Machine-learning estimates, not calculations

crystal & method & remark & work of separation [J/m²] \\
\hline
SrMg$_{2}$As$_{2}$(10$\bar{1}$1) [P$\bar{3}$m1]/Ca$_{2}$GeO$_{4}$(100) [Pnma] stack & ML-estimated r2SCAN+rVV10 & - & 0.89 \\
Sb$_{2}$S$_{3}$(100) [Pnma]/Au$_{2}$O$_{3}$(110) [Fdd2] stack & ML-estimated r2SCAN+rVV10 & - & 1.45 \\
DyCl$_{3}$(010) [Cmcm]/Mg$_{2}$NF(101) [I4$_{1}$/amd] stack & ML-estimated r2SCAN+rVV10 & - & 0.49 \\
MoGe$_{2}$(100) [Pnma]/TaB(010) [Cmcm] stack & ML-estimated r2SCAN+rVV10 & - & 4.12 \\
HfSi$_{2}$(021) [Cmcm]/MnSb(10$\bar{1}$0) [P6$_{3}$/mmc] stack & ML-estimated r2SCAN+rVV10 & - & 1.72 \\
Ni$_{2}$Si(100) [Pnma]/WSi$_{2}$(001) [I4/mmm] stack & ML-estimated r2SCAN+rVV10 & - & 4.43 \\
Hf$_{5}$Si$_{3}$(10$\bar{1}$0) [P6$_{3}$/mcm]/ZnS(100) [F$\bar{4}$3m] stack & ML-estimated r2SCAN+rVV10 & this method failed a lab check: work of separation & 2.55 \\
I41md TaP(103) on Pnma Co2Si(101) & ML-estimated r2SCAN+rVV10 & - & 3.8 \\
P63mc AlN(10-10) on I4/mmm Rb2CaH4(001) & ML-estimated r2SCAN+rVV10 & - & 0.62 \\
ZrAl$_{3}$(101) [I4/mmm]/ZnSe(110) [F$\bar{4}$3m] stack & ML-estimated r2SCAN+rVV10 & this method failed a lab check: work of separation & 1.31 \\
ScAl$_{3}$(110) [Pm$\bar{3}$m]/YSF(10$\bar{1}$0) [P6$_{3}$/mmc] stack & ML-estimated r2SCAN+rVV10 & this method failed a lab check: work of separation & 1.2 \\
LaSe(100) [Fm$\bar{3}$m]/AuSn$_{4}$(010) [Ccce] stack & ML-estimated r2SCAN+rVV10 & - & 1.43 \\
Te$_{2}$O$_{5}$(10$\bar{1}$) [P2$_{1}$]/PtF$_{4}$(100) [Fdd2] stack & ML-estimated r2SCAN+rVV10 & - & 1.42 \\
TaN(10$\bar{1}$1) [P$\bar{6}$2m]/SrSn(010) [Cmcm] stack & ML-estimated r2SCAN+rVV10 & - & 1.41 \\
P63/mmc Pt2Si3(0001) on Pnma Ca3SiO(110) & ML-estimated r2SCAN+rVV10 & this method failed a lab check: work of separation & 2.13 \\
ScSi(111) [Cmcm]/Y$_{2}$BiO$_{2}$(001) [I4/mmm] stack & ML-estimated r2SCAN+rVV10 & - & 1.83 \\
Hf(10$\bar{1}$1) [P6$_{3}$/mmc]/MoSi$_{2}$(001) [I4/mmm] stack & ML-estimated r2SCAN+rVV10 & - & 4.21 \\
NiS(11$\bar{2}$0) [R3m]/LaAlO$_{3}$(01$\bar{1}$2) [R$\bar{3}$c] stack & ML-estimated r2SCAN+rVV10 & this method failed a lab check: work of separation & 1.14 \\
Mo$_{3}$Al$_{2}$C(100) [P4$_{1}$32]/YSb(100) [Fm$\bar{3}$m] stack & ML-estimated r2SCAN+rVV10 & - & 2.12 \\
KrF$_{2}$(101) [I4/mmm]/SbI$_{3}$(01$\bar{1}$2) [R$\bar{3}$] stack & ML-estimated r2SCAN+rVV10 & - & 0.41 \\
SrRuO$_{3}$(010) [Pnma]/Cu$_{3}$Au(110) [Pm$\bar{3}$m] stack & ML-estimated r2SCAN+rVV10 & - & 2.29 \\
MgCu$_{2}$(100) [Fd$\bar{3}$m]/La(110) [Fm$\bar{3}$m] stack & ML-estimated r2SCAN+rVV10 & - & 2.53 \\
NiSi$_{2}$(111) with a NiAl(110) overlayer & ML-estimated r2SCAN+rVV10 & this method has passed no lab check, and failed one on pairs that react & 2.47 \\
Ta$_{2}$B(211) [I4/mcm]/KSmS$_{2}$(10$\bar{1}$4) [R$\bar{3}$m] stack & ML-estimated r2SCAN+rVV10 & this method failed a lab check: work of separation & 1.65 \\